# ML estimates (not simulated directly)

When an Yb contact to diamond (111) is calculated with ML-DFT (r2SCAN), the interface energy is 2.67 J m⁻².